Surrogate-model predictions

Crystal  Symmetry  System  Theory  Result
rutile SnO2  P42/mnm  Nb on Sn's site next to interstitial Be  surrogate DFT-HSE06  complex binding energy (isolated defects minus complex) for Nb_Sn^{•} + Be_i^{••} -> (Nb_Sn-Be_i)^{•••} -0.6 eV
cubic yttrium(III) oxide  Ia-3  nickel replacing yttrium paired with lithium in an interstitial position  ML-estimated DFT-HSE06  complex binding energy (isolated defects minus complex) for Ni_Y′′′ + Li_i^{•} -> (Ni_Y-Li_i)′′ 1.72 eV